About these data: all values are estimated by a machine-learned model of the named method and are neither calculated nor measured. Some random noise has been added.

Evaluating the binding energy of the added interstitial for the defect in elemental silicon-I made by adding Ti at an interstitial site to a vacancy whose nearest neighbours include three N (remark: all defects neutral) with estimated HSE06 gives 1.56 eV.
The estimated r2SCAN relaxed work of adhesion for the TiAl(101)/ZrO2-terminated BaZrO3(001) (cubic perovskite structure) boundary decorated with O at a coverage of 3/4 ML (remark: not checked against measurements) is 1.11 J/m2.
We consider the Li-C pair (Li_{i}–C_{Si}) in diamond cubic silicon, for which the estimated HSE06 complex binding energy (isolated defects minus complex) for neutral pair from neutral constituents is 0.2 eV.
The estimated HSE06 prediction for the pair binding energy (positive = bound) for neutral pair from neutral constituents of a vacancy of Si next to Re on Zr's site in ZrSiO4 (I41/amd) is 4.88 eV.
We report the estimated r2SCAN+rVV10 work of adhesion (energy per area to part the interface into relaxed surfaces, leaving the impurity where the energy is lower) for Pd(111) deposited over H at 0.83 monolayer coverage on SiO2(101) (α-cristobalite structure) (remark: this method failed a lab check: a work of adhesion's change between two substrates) as 0.4 J/m2.
We consider an interstitial vanadium atom paired with a P substitutional on In in InGaZnO4 (P2/m, alloy with ordered site occupancy), for which the estimated HSE06 complex binding energy for neutral pair from neutral constituents (> 0 is attractive) is about 2.2 eV.
